Approximate values from a learned model for materials that may not exist

ML-r²SCAN+rVV10 with HSE06 band edges gives R-3m TlBiS2(01-12) on Fm-3m Na2Se(111), fit 2 a barrier height for holes going from the film to the substrate of 0.65 eV.